| formula | space group | method | opaque-surface solar absorptance α<sub>sol</sub> [%] |
|---|---|---|---|
| Cs<sub>12</sub>K<sub>6</sub>Bi<sub>6</sub>Ru<sub>2</sub>Rh | Pm, #6 | ML-r²SCAN+rVV10 | 70.6 |
| La<sub>2</sub>AgAu | Amm2, #38 | ML-r²SCAN | 37.9 |
| Ca<sub>3</sub>La<sub>3</sub>Te<sub>5</sub>As | C2/m, #12 | ML-r²SCAN+rVV10 | 71.9 |
| Ni<sub>3</sub>Pd<sub>5</sub>Cu<sub>4</sub> | P4/mmm, #123 | ML-r²SCAN | 30.6 |
| Mn<sub>4</sub>ZnIr<sub>3</sub>Pd<sub>4</sub> | P-3m1, #164 | ML-r²SCAN | 35.4 |
| YRh2Zn10 | Fmmm | ML-r²SCAN | 30.7 |
| tetragonal copper zinc aluminum telluride Cu2ZnAlTe4 | No. 121 | ML-r²SCAN+rVV10 | 69.6 |
| CuMgNiIn | F-43m, #216 | ML-r²SCAN | 33.5 |
| La6GaAl2 | Immm | ML-r²SCAN | 37.2 |
| Sc<sub>2</sub>ZrNi<sub>4</sub>Pb<sub>2</sub>Si<sub>2</sub> | Immm, #71 | ML-r²SCAN | 46.9 |
| Mg<sub>34</sub>Al<sub>23</sub>AgPd<sub>2</sub>PtRh | R-3m, #166 | ML-r²SCAN | 23.1 |
| MoCoB<sub>2</sub> | Pnma, #62 | ML-r²SCAN | 41.1 |
| Dy<sub>6</sub>Zn<sub>11</sub>Sn<sub>11</sub>Ge<sub>8</sub> | P-3m1, #164 | ML-r²SCAN | 40.5 |
| LaCo<sub>2</sub>Ge<sub>2</sub>B | P4/mmm, #123 | ML-r²SCAN | 50.8 |
| cerium trialuminide | P6<sub>3</sub>/mmc, #194 | ML-r²SCAN | 39.9 |
| In5RuSi2 | Pbam | ML-r²SCAN | 36.0 |
| BaSc<sub>4</sub>Rh<sub>8</sub>O<sub>3</sub> | P4/mmm, #123 | ML-r²SCAN | 43.8 |
| Ce<sub>5</sub>TiZn<sub>4</sub> | P4/mmm, #123 | ML-r²SCAN | 38.6 |
| Ca<sub>6</sub>SmY<sub>2</sub>Sb<sub>3</sub>Pd<sub>2</sub>N | I-4m2, #119 | ML-r²SCAN+rVV10 | 63.4 |
| CaNiAl<sub>3</sub> | C2/m, #12 | ML-r²SCAN | 39.3 |
| SrBi<sub>3</sub>B<sub>2</sub> | P6/mmm, #191 | ML-r²SCAN | 41.3 |
| Pr16Dy7Mg7BeCN8 | P4/mmm | ML-r²SCAN+rVV10 | 48.0 |
| Ag<sub>8</sub>Cu<sub>3</sub>Ir<sub>4</sub> | P-4m2, #115 | ML-r²SCAN | 30.0 |
| Au2BiTe | R-3m | ML-r²SCAN+rVV10 | 20.2 |